formula & space group & theory & estimated band gap [eV] \\
\hline
Ba3Al3Co6Mo7C5 & Cmcm & ML-HSE06 & 0.00 \\